Machine-learning estimates, not calculations

Within estimated HSE06, Ta on Ga's site next to interstitial H in InGaZnO4 (P2/m) (an ordered alloy) (remark: shallow levels aren't counted) is found to have a (3+/1+) transition level above the valence band of 2.92 eV.

Si on O's site next to Ti on Be's site in wurtzite BeO (P63mc) was studied in ML-HSE06 (remark: shallow levels aren't counted), where its (2-/4-) transition level above the valence band equals 9.33 eV.

A substitutional Na impurity at the B site next to a substitutional Sc impurity at the B site (NaB–ScB) in h-boron nitride was studied in ML-estimated HSE06 (remark: shallow levels aren't counted), where its (1-/2-) double acceptor level above the valence band equals 3.02 eV.

A substitutional Mg impurity at the Hf site next to a substitutional Mo impurity at the Hf site (MgHf–MoHf) in o-hafnium dioxide (#29) was studied in ML-HSE06 (remark: shallow levels aren't counted), where its (2+/0) transition level above the valence band equals 0.89 eV.

Within surrogate HSE06, a substitutional C impurity at the O site next to a substitutional N impurity at the O site (CO–NO) in rhombohedral perovskite lanthanum aluminum oxide (remark: shallow levels aren't counted) is found to have a (1+/1-) transition level above the valence band of 3.3 eV.

Within ML-predicted HSE06, a Cl interstitial next to a F interstitial (Cl_i–F_i) in rutile germanium oxide (#136) (remark: shallow levels aren't counted) is found to have a (0/2-) transition level above the valence band of 3.4 eV.

A substitutional Re impurity at the Ga site next to a Li interstitial (Re_Ga–Li_i) in zinc-blende gallium(III) arsenide (#216) was studied in ML-HSE06 (remark: shallow levels aren't counted), where its (2+/1+) double donor level above the valence band equals 0.28 eV.

Within ML-HSE06, a substitutional Mn impurity at the Ga site next to a substitutional P impurity at the N site (MnGa–PN) in hexagonal gallium(III) nitride (remark: shallow levels aren't counted) is found to have a (0/1-) acceptor level above the valence band of 2.12 eV.